Estimates, from a fitted model

# ML-estimated energy gap [eV]; ML-estimated maximum zone-centre phonon frequency [cm-1]; ML-estimated bulk modulus [GPa]; ML-estimated energy of formation [eV/atom]
NbAg3O4, 2.18 750 85 -1.32
Sr0.2SPb0.8 [Fm-3m], 1.10 180 53 -0.88
Ta6PbI14, 1.03 230 23.7 -0.53
Zr2Hf3Na6Te3S22, 1.99 420 31.0 -1.17
ferric molybdate (Fe2Mo3O12), 2.15 970 45.5 -1.86
Al0.4In0.6As, 1.32 360 67 -0.41
ZnSe0.9O0.1, 2.36 340 69 -0.90
As4Li2O11, 4.69 960 89 -1.65
KSbSi3Se9, 2.02 480 18.7 -0.57
LuDy3S6, 2.17 340 81 -2.33
Cs2Cd3S4 [C2/c], 3.15 320 26.5 -1.03
Ge2Hg3K2O8, 2.97 810 56 -1.38
HgSnGdCsTe4, 1.04 180 19.8 -0.87
HfSSe0.97Te0.03, 1.35 310 37.6 -1.62
Si0.1W0.9S2, 2.07 540 59 -0.83
Li2TeSe0.6S2.4 [P2_1/c], 1.84 380 30.3 -0.74
Ga10SnBr2O16, 4.06 830 127 -2.11
P2Ir0.96Rh0.04 [C2/c], 0.96 540 216 -0.74
HgFe2Se3, 0.59 270 34.3 -0.33
KBaF3, 10.03 300 40.1 -3.67
Hg3Rb2Se4, 1.95 220 23.2 -0.68
Ga1.89Fe0.11O3 [C2/m], 4.08 770 196 -2.20
SnTi2S6 [C2/m], 0.89 370 41.5 -1.12
Al2Tl2SeS3, 2.54 520 31.7 -0.97